Surrogate-model predictions

Compound & Symmetry & Case & Method & Remark & Result \\
\hline
c-BN & - & Ti$_{B}$–C$_{N}$ & surrogate HSE06 & - & complex binding energy (positive = bound) for Fermi level in the middle of the gap 1.04 eV \\
diamond cubic Si & Fd-3m & N on Si's site next to Sc on Si's site & ML-predicted HSE06 & shallow levels aren't counted & (0/-) charge transition level below the CBM 0.11 eV \\